Source of all values: a machine-learned model estimating the named method's output, not calculations or measurements. Some random noise has been added.

According to ML-predicted HSE06, the defect binding energy (pair and separate parts all uncharged, positive means bound) for Y on a host lattice site paired with Cu at an interstitial site at nearest-neighbour distance in Si (Fd-3m) equals 2.34 eV.
With exchange and correlation described by ML-predicted HSE06, the neutral complex binding energy for Ge (Fd-3m) containing an interstitial C atom and a single Au atom replacing Ge as nearest neighbours is about 0.79 eV.
The ML-predicted HSE06 value of the defect-pair binding energy for Hf occupying one Zn site adjacent to a single O atom replacing S in ZnS (F-43m) (remark: all defects neutral) is 1.6 eV.
ML-predicted r2SCAN | an overlayer of TiN(001) on lithium niobate-type LiTaO3(11-20) with 7.4 atoms of H per square nanometre at the buried interface (remark: not checked against measurements) | film-substrate work of separation (including relaxation, with the impurity remaining on the surface where it is more stable) | 0.8 J/m2
The short answer is that the ML-predicted r2SCAN interfacial segregation energy (energy at the preferred interface site, taking the semiconductor interior as zero) for Te on a host lattice site in the interfacial region of Pt2Sn3/Si(001) (remark: an idealized interface) is -1.88 eV.
The ML-predicted HSE06 result for the binding energy (neutral pair relative to its separate neutral parts, positive if bound) of the nearest-neighbour pair of interstitial Na and a single La atom replacing Ga in GaN is 1.27 eV.
For a system consisting of the Al(111)/rock salt-type HfC(110) interface after the addition of 3.8 atoms of S per square nanometre (remark: this method has passed no lab check, and failed one on pairs that react), the ML-predicted r2SCAN+rVV10 relaxed separation work is 2.42 J/m².
ML-predicted HSE06 puts the pairwise binding energy for SiGe containing Cd occupying one Si site and Hf on the Ge sublattice as nearest neighbours (remark: all defects neutral) at about 0.88 eV.
The predicted defect-defect binding energy for the first-neighbour pair formed by Ti at an interstitial site and Pd on the Sn sublattice in SnO (remark: all defects neutral), using ML-predicted HSE06, is 3.2 eV.
Here the defect-pair binding energy for an interstitial W atom and a single Fe atom replacing C in adjacent positions in the C (Fd-3m) lattice (remark: all defects neutral) is given by ML-predicted HSE06 as 4.9 eV.
At the ML-predicted r2SCAN+rVV10 level, the relaxed work of separation (impurity left on the energetically preferred surface) for Bi(0001) on NiSi2(110) (fluorite structure) with Ti at an areal density of 8.2 nm^-2 trapped beneath the film (remark: this method has passed no lab check, and failed one on pairs that react) is 2.0 J/m2.
For substitutional Mg located at the Si(001)/Cr3Si (A15) boundary (remark: an idealized interface), the interface segregation energy expected from ML-predicted r2SCAN is -3.66 eV.
This section concerns the Mo3Ge/Si(110) heterointerface hosting a single C interstitial (remark: an idealized interface), whose dopant segregation energy (best interface site relative to the semiconductor interior, negative if the interface is preferred) in ML-predicted r2SCAN is -1.9 eV.
In the case of one Re atom in place of a host Al atom and one S atom in an interstitial position side by side in rhombohedral LaAlO3, the complex binding energy (sum of the two neutral formation energies minus that of the neutral pair) from ML-predicted HSE06 is 2.2 eV.
The ML-predicted r2SCAN number for the interfacial dopant segregation energy of the Se_Ge substitutional defect at the Li/Ge(110) interface (remark: an idealized interface) is about -2.7 eV.
